ML estimates for possibly hypothetical materials (not first-principles results):

formula; symmetry; functional; absorption cross section per particle volume (C_abs/V) for a small sphere immersed in water, 700 to 1350 nm [μm²/μm³]
AlVMo2; P4/mmm; ML-r²SCAN; 3.53
tetragonal Y6CuTi; P4/mmm; ML-r²SCAN; 5.72
orthorhombic Ga8NiZn2; Pmm2; ML-r²SCAN; 2.10
Te2In3; Immm; ML-r²SCAN; 6.11